{"compound": "BaMo6O6", "space_group": "P-6", "method": "ML-r2SCAN+rVV10", "absorption cross section per unit volume of a small sphere in water from 400 to 700 nm [μm²/μm³]": 9.4}
{"compound": "Ca₇Mn₂Au₂", "space_group": "#44", "method": "ML-r2SCAN meta-GGA", "absorption cross section per unit volume of a small sphere in water from 400 to 700 nm [μm²/μm³]": 42.9}
{"compound": "Th2IrCd", "space_group": "Fm-3m", "method": "ML-r2SCAN meta-GGA", "absorption cross section per unit volume of a small sphere in water from 400 to 700 nm [μm²/μm³]": 18.6}
{"compound": "CaZn", "space_group": "#221", "method": "ML-r2SCAN meta-GGA", "absorption cross section per unit volume of a small sphere in water from 400 to 700 nm [μm²/μm³]": 32.6}
{"compound": "CaFe₃", "space_group": "#194", "method": "ML-r2SCAN meta-GGA", "absorption cross section per unit volume of a small sphere in water from 400 to 700 nm [μm²/μm³]": 18.9}
{"compound": "La₂MgScCd₈Pd₄", "space_group": "#11", "method": "ML-r2SCAN meta-GGA", "absorption cross section per unit volume of a small sphere in water from 400 to 700 nm [μm²/μm³]": 19.8}
{"compound": "Be₁₂Ta₄S₁₃", "space_group": "#123", "method": "ML-r2SCAN meta-GGA", "absorption cross section per unit volume of a small sphere in water from 400 to 700 nm [μm²/μm³]": 14.7}
{"compound": "Tc2P", "space_group": "P-3m1", "method": "ML-r2SCAN meta-GGA", "absorption cross section per unit volume of a small sphere in water from 400 to 700 nm [μm²/μm³]": 8.13}
{"compound": "Cu6F5", "space_group": "C2/m", "method": "ML-r2SCAN meta-GGA", "absorption cross section per unit volume of a small sphere in water from 400 to 700 nm [μm²/μm³]": 17.3}
{"compound": "ordered HfAs₀.₅P₀.₅", "space_group": "#160", "method": "ML-r2SCAN meta-GGA", "absorption cross section per unit volume of a small sphere in water from 400 to 700 nm [μm²/μm³]": 14.2}
{"compound": "ZrTi₂Cu", "space_group": "#71", "method": "ML-r2SCAN meta-GGA", "absorption cross section per unit volume of a small sphere in water from 400 to 700 nm [μm²/μm³]": 14.6}
{"compound": "La₃Sc₉Ta₈Pd₄", "space_group": "#129", "method": "ML-r2SCAN meta-GGA", "absorption cross section per unit volume of a small sphere in water from 400 to 700 nm [μm²/μm³]": 16.8}
{"compound": "Y₃Ni₃Zn", "space_group": "#63", "method": "ML-r2SCAN meta-GGA", "absorption cross section per unit volume of a small sphere in water from 400 to 700 nm [μm²/μm³]": 17.4}
{"compound": "BaRuRhP₂", "space_group": "#216", "method": "ML-r2SCAN meta-GGA", "absorption cross section per unit volume of a small sphere in water from 400 to 700 nm [μm²/μm³]": 16.4}
{"compound": "Zn₄In₃", "space_group": "#140", "method": "ML-r2SCAN meta-GGA", "absorption cross section per unit volume of a small sphere in water from 400 to 700 nm [μm²/μm³]": 3.50}
{"compound": "BaCa₈GeBi₆", "space_group": "#166", "method": "ML-r2SCAN meta-GGA", "absorption cross section per unit volume of a small sphere in water from 400 to 700 nm [μm²/μm³]": 10.7}
{"compound": "ordered CaPdGa₀.₅In₀.₅", "space_group": "#72", "method": "ML-r2SCAN meta-GGA", "absorption cross section per unit volume of a small sphere in water from 400 to 700 nm [μm²/μm³]": 31.0}
{"compound": "Co₂VIn", "space_group": "#225", "method": "ML-r2SCAN meta-GGA", "absorption cross section per unit volume of a small sphere in water from 400 to 700 nm [μm²/μm³]": 7.87}
{"compound": "MgCoIr₄Ga₂", "space_group": "#123", "method": "ML-r2SCAN meta-GGA", "absorption cross section per unit volume of a small sphere in water from 400 to 700 nm [μm²/μm³]": 11.9}
{"compound": "Mg₅Pd₆O", "space_group": "#71", "method": "ML-r2SCAN meta-GGA", "absorption cross section per unit volume of a small sphere in water from 400 to 700 nm [μm²/μm³]": 26.0}
{"compound": "AgZr4Se8", "space_group": "R-3m", "method": "ML-r2SCAN+rVV10", "absorption cross section per unit volume of a small sphere in water from 400 to 700 nm [μm²/μm³]": 12.4}
{"compound": "CoMn₂Sb₂", "space_group": "#12", "method": "ML-r2SCAN meta-GGA", "absorption cross section per unit volume of a small sphere in water from 400 to 700 nm [μm²/μm³]": 14.2}
{"compound": "Pt₂NbGa", "space_group": "#139", "method": "ML-r2SCAN meta-GGA", "absorption cross section per unit volume of a small sphere in water from 400 to 700 nm [μm²/μm³]": 8.97}
{"compound": "Ti₄Al₃", "space_group": "#191", "method": "ML-r2SCAN meta-GGA", "absorption cross section per unit volume of a small sphere in water from 400 to 700 nm [μm²/μm³]": 16.5}
{"compound": "BaRhAl3", "space_group": "Cmcm", "method": "ML-r2SCAN meta-GGA", "absorption cross section per unit volume of a small sphere in water from 400 to 700 nm [μm²/μm³]": 20.3}
{"compound": "Nb₃Ni₂Ir₃Pd₃Rh", "space_group": "#115", "method": "ML-r2SCAN meta-GGA", "absorption cross section per unit volume of a small sphere in water from 400 to 700 nm [μm²/μm³]": 7.43}
{"compound": "GeZn2", "space_group": "Fd-3m", "method": "ML-r2SCAN meta-GGA", "absorption cross section per unit volume of a small sphere in water from 400 to 700 nm [μm²/μm³]": 6.78}
{"compound": "Mo₆RuNi", "space_group": "#200", "method": "ML-r2SCAN meta-GGA", "absorption cross section per unit volume of a small sphere in water from 400 to 700 nm [μm²/μm³]": 8.16}
{"compound": "Yb₅(PO₄)₃", "space_group": "#176", "method": "ML-r2SCAN meta-GGA", "absorption cross section per unit volume of a small sphere in water from 400 to 700 nm [μm²/μm³]": 3.38}
{"compound": "MgNi₂Bi", "space_group": "#63", "method": "ML-r2SCAN+rVV10", "absorption cross section per unit volume of a small sphere in water from 400 to 700 nm [μm²/μm³]": 17.0}
{"compound": "Zn₇Al₃", "space_group": "#2", "method": "ML-r2SCAN meta-GGA", "absorption cross section per unit volume of a small sphere in water from 400 to 700 nm [μm²/μm³]": 6.00}
{"compound": "TlAg₅BiPdSe₇", "space_group": "#12", "method": "ML-r2SCAN meta-GGA", "absorption cross section per unit volume of a small sphere in water from 400 to 700 nm [μm²/μm³]": 17.4}